Estimates, from a fitted model

Columns: ML-estimated room-temperature thermal conductivity [W/m·K]; ML-estimated enthalpy of formation ΔH_f [eV/at.]; ML-estimated bulk modulus [GPa]; ML-estimated average volume per atom [Å³]
Ca7Cl2F12 3.3, -4.02, 75, 14.4
Ca1.008Na0.1968Mg0.7872Fe0.005Mn0.003C2O6 5.1, -2.35, 90, 10.7
Tl2Sn(BiSe3)2 0.44, -0.38, 33, 29
SbTeSe (R-3m) 1.0, -0.15, 39, 29
Cu0.68Ag0.3Ga0.05In0.95Te2 1.6, -0.31, 40, 30
TiSbRu 12, -0.54, 140, 18.8
Rb3ErBr6 0.68, -2.13, 13, 39
CaKSb (P4/nmm) 2.3, -0.92, 24, 37
Ca0.3Sr0.7F2 3.7, -4.22, 72, 15.3
NdSbSe2O 1.5, -1.73, 61, 23
Ce6Mo2C3Br3 1.7, -0.99, 65, 23
DyAlS3 1.4, -1.84, 77, 20
LiSe 1.6, -1.04, 27, 19.8
AlSiS3 3.8, -1.04, 42, 19.8
Gd2FeSbO7 2.8, -2.74, 180, 12.3
Zn0.86Be0.14Se 4.7, -0.88, 69, 22